Machine-learning estimates for possibly hypothetical materials.

formula	space group	method	remark	result
Sb$_{3}$In$_{5}$S$_{12}$	P$\bar{1}$, no. 2	ML-HSE06 hybrid DFT	without LO-TO splitting	highest Γ-point phonon frequency 350 cm-1
CaSnO$_{3}$/K$_{0.5}$Ag$_{0.5}$NbO$_{3}$, coherently strained to (001)-oriented BaHf$_{0.5}$Sn$_{0.5}$O$_{3}$	-	an ML model of a dielectric-dependent hybrid + spin-orbit coupling	this method failed a lab check	E$_{v}$(CaSnO$_{3}$) - E$_{v}$(K$_{0.5}$Ag$_{0.5}$NbO$_{3}$) -1.0 eV